Predictions of a model fitted to DFT (not first-principles results):

formula; space group; case; functional; remark; result
CrGa₂Nb₆ (10-11); #189; -; ML-r2SCAN; -; work function Φ 3.9 eV
Cu4O; I4/mmm; -; ML-r2SCAN; -; shear modulus μ 25 GPa
BeP₂Si; #115; -; ML-r2SCAN; -; B_0 101 GPa
As₃Mn₂PSi₂; #5; point defect V_Mn×, Mn-rich conditions; ML-r²SCAN+rVV10; -; E_form 2.3 eV
NiO₄Ti; #12; T/K = 300; ML-r²SCAN+U; -; isotopically pure lattice thermal conductivity 21 W/mK
Ag₃GaZn; #2; -; ML-r2SCAN; -; bulk resistivity at room temperature 10 μΩ cm
O₆PdRa₃Sr (11-20); #167; from the bulk band edges; ML-HSE06; -; ionization potential (IP) 3.9 eV
MnAlGe; I4mm; Zn on Ge's site; ML-HSE06; further charges may be stable; (0/-) level relative to the valence band maximum 0.2 eV
Be₃CrN₄; #215; -; ML-evGW0; -; predicted E_gap 3.1 eV
a-HfZrSiON (27.7 at.% Hf, 3.8 at.% Zr, 3.1 at.% Si, 57.5 at.% O and 7.8 at.% N); -; -; ML-r2SCAN; a learned potential made the glass; static dielectric constant 19
β-YBiO₃/β-Ga₁.₅Al₀.₅O₃ on a (−201) β-Al₁.₅Ga₀.₅O₃ substrate; -; -; an ML model of a dielectric-dependent hybrid + SOC; this method failed a lab check; valence band offset (β-YBiO₃ relative to β-Al₀.₅Ga₁.₅O₃) 1.5 eV
I-42m Cu2ZnGeS4(001) on I4/mmm Ca2ZnN2(001); -; -; ML-r²SCAN+rVV10 with HSE06 band edges; -; valence band offset (Cu₂ZnGeS₄ relative to Ca₂ZnN₂) -0.7 eV
Co₃Ta electrode on a-SiO₂; -; -; ML-r2SCAN; "a learned potential made the glass; this method failed a lab check"; EWF 4.2 eV
YB₁₂/AlAs(110) metal-semiconductor junction; -; -; ML-r²SCAN with HSE06 band edges; this method failed a lab check; electron injection barrier 0.7 eV
Ag3Sr3La5O12; P1; -; ML-HSE06; -; ε_inf 4.0
monoclinic Ag₂SiS₃(001)/PbFCl-type BaHBr(001) interface; -; -; ML-r²SCAN+rVV10; this method failed a lab check; ideal work of separation (W_sep) 0.4 J m-2
Sn/ZnSe(110) metal-semiconductor junction; -; -; ML-r²SCAN with HSE06 band edges; this method failed a lab check; electron injection barrier 0.8 eV
Ge₅Ho₄Rh₆Si₅ (1 1 1); #99; -; ML-r2SCAN; -; work function Φ 4.2 eV
CuF₂₄K₉Y₄; #148; -; ML-HSE06+D3; -; predicted E_gap 4.0 eV
CuMoO₃; #13; -; ML-r2SCAN; -; formation energy -1.6 eV atom⁻¹
N₄SiWZn; #91; -; ML-r2SCAN; -; hole effective mass m_h* 0.9 m_0
InKMg₅O₇; #8; -; ML-HSE06; -; predicted E_gap 4.4 eV
amorphous Si11Te45S44; -; -; ML-r²SCAN+rVV10; a learned potential made the glass; Young modulus 16 GPa
CsTe₄; #14; -; ML-r²SCAN+rVV10; -; B_0 16 GPa
KNaNd₂O₂Se₂; #115; -; ML-r2SCAN; -; electron effective mass m* 0.6 m_0
C₃Hf₂Th (0001); #164; -; ML-r2SCAN; -; work function Φ 2.4 eV
Ca₃Ni₂Pd₆Pt; #123; -; ML-r2SCAN; -; shear modulus μ 41 GPa
bilayer of SrGeSe₃; -; -; ML-r²SCAN+rVV10; this method failed a lab check; work of adhesion (W_ad) 0.28 J m-2
amorphous Si22Ga3S75; -; -; ML-r2SCAN; a learned potential made the glass; static dielectric constant 4.8
C₂CsInO₆; #148; -; ML-r2SCAN; -; formation energy -1.7 eV atom⁻¹
Br₄INb; #2; -; ML-HSE06; -; predicted E_gap 1.9 eV
B₂CsH₈Rb (0001); #146; -; ML-r2SCAN; -; surface energy σ 0.1 J m-2